1. 1T-TaSe₂ contact to SnSe₂ monolayer: ML-r²SCAN+rVV10 work per unit area to rigidly separate the interface 0.25 J/m2
2. Sn (101) contact to ZrNCl monolayer: ML-r²SCAN+rVV10 work per unit area to rigidly separate the interface 0.26 J/m2
3. PtTe contact to WSSe monolayer (S side down): ML-r²SCAN+rVV10 work per unit area to rigidly separate the interface 0.33 J/m2
4. As (01-12) contact to HfS₂ monolayer: ML-r²SCAN+rVV10 work per unit area to rigidly separate the interface 0.34 J/m2
5. RuAl (110) contact to PtSe₂ monolayer: ML-r²SCAN+rVV10 work per unit area to rigidly separate the interface 1.81 J/m2
6. monolayer Bi2Te3 on HfSiS: ML-r²SCAN+rVV10 work per unit area to rigidly separate the interface 0.30 J/m2
7. HfN (100) contact to ZrSe₂ monolayer: ML-r²SCAN+rVV10 work per unit area to rigidly separate the interface 1.79 J/m2
8. In (101) contact to ZrS₃ monolayer: ML-r²SCAN+rVV10 work per unit area to rigidly separate the interface 0.41 J/m2
9. Sn (100) contact to PtTe₂ monolayer: ML-r²SCAN+rVV10 work per unit area to rigidly separate the interface 0.53 J/m2
10. PtTe contact to ZrSe₃ monolayer: ML-r²SCAN+rVV10 work per unit area to rigidly separate the interface 0.35 J/m2
11. Ni (111) contact to GeS monolayer: ML-r²SCAN+rVV10 work per unit area to rigidly separate the interface 2.14 J/m2
12. Ag (111) contact to PdS₂ monolayer: ML-r²SCAN+rVV10 work per unit area to rigidly separate the interface 0.78 J/m2
13. Os (10-10) contact to WS₂ monolayer: ML-r²SCAN+rVV10 work per unit area to rigidly separate the interface 1.58 J/m2
14. VTe₂ contact to ZrSe₃ monolayer: ML-r²SCAN+rVV10 work per unit area to rigidly separate the interface 0.30 J/m2
15. Ti (10-10) contact to α-In₂Se₃ monolayer (tetrahedral In down): ML-r²SCAN+rVV10 work per unit area to rigidly separate the interface 6.27 J/m2
16. Cu (100) contact to WSSe monolayer (S side down): ML-r²SCAN+rVV10 work per unit area to rigidly separate the interface 0.96 J/m2
17. Zn (0001) contact to Sb₂Te₃ monolayer: ML-r²SCAN+rVV10 work per unit area to rigidly separate the interface 0.49 J/m2
18. Ir (110) contact to ZrSe₂ monolayer: ML-r²SCAN+rVV10 work per unit area to rigidly separate the interface 1.85 J/m2
19. HfTe₂ contact to MoSSe monolayer (Se side down): ML-r²SCAN+rVV10 work per unit area to rigidly separate the interface 0.26 J/m2
20. V (110) contact to GaSe monolayer: ML-r²SCAN+rVV10 work per unit area to rigidly separate the interface 3.68 J/m2
21. monolayer GeSe on ZrSiS: ML-r²SCAN+rVV10 work per unit area to rigidly separate the interface 0.36 J/m2
22. monolayer MoTe2 on ZrSiTe: ML-r²SCAN+rVV10 work per unit area to rigidly separate the interface 0.29 J/m2
23. Mg (0001) contact to α-In₂Se₃ monolayer (tetrahedral In down): ML-r²SCAN+rVV10 work per unit area to rigidly separate the interface 1.00 J/m2
24. Zn (0001) contact to PtS₂ monolayer: ML-r²SCAN+rVV10 work per unit area to rigidly separate the interface 0.58 J/m2